# Neural-network predictions for real and hypothetical materials (not first-principles results)

Task: estimate the ML-r2SCAN result for the Ag host with Zr solute at T = 600 K.
Answer: segregation free energy at grain boundaries (ΔF_seg) -0.14 eV

Task: estimate the ML-r2SCAN result for In in Cu at 500 K.
Answer: segregation free energy at grain boundaries (ΔF_seg) -0.56 eV

Task: estimate the ML-r2SCAN result for the Al host with H solute at T = 700 K.
Answer: segregation free energy at grain boundaries (ΔF_seg) -0.19 eV

Q: What does ML-r2SCAN give for the Al host with Cd solute at T = 400 K?
A: The segregation free energy at grain boundaries (ΔF_seg) is -0.40 eV.

Q: What does ML-r2SCAN give for the F impurity in HCP Co at T = 600 K?
A: The segregation free energy at grain boundaries (ΔF_seg) is -1.13 eV.

Task: estimate the ML-r2SCAN result for the O impurity in HCP Co at T = 550 K.
Answer: segregation free energy at grain boundaries (ΔF_seg) -0.90 eV

Task: estimate the ML-r2SCAN result for the Mo host with B solute at T = 450 K.
Answer: segregation free energy at grain boundaries (ΔF_seg) -2.97 eV

Task: estimate the ML-r2SCAN result for the Ti host with K solute at T = 600 K.
Answer: segregation free energy at grain boundaries (ΔF_seg) -0.52 eV